{"compound": "junction between Na0.5K0.5SbO3 and BiScO3, pseudomorphic on CaTiO3(001)", "method": "an ML model of a dielectric-dependent hybrid with spin–orbit coupling", "remark": "this method failed a lab check", "electron barrier from the first layer into the second [eV]": 2.32}
{"compound": "junction between β-In0.5Al0.5GaO3 and β-Al1.5In0.25Ga0.25O3, pseudomorphic on β-Al1.25In0.25Ga0.5O3(−201)", "method": "an ML model of a dielectric-dependent hybrid with spin–orbit coupling", "remark": "this method failed a lab check", "electron barrier from the first layer into the second [eV]": 0.94}